Estimates, from a fitted model

# ML-estimated hardness [GPa]
Fe4RhY 6.5
Cu2CeBa2S5 2.5
V2YSb2 3.4
DySb6 1.7
tetragonal V5GeMn2 (#140) 9
NiCoFeGe 3.3
Pd0.86Se0.14 1.7
CrGdB4 21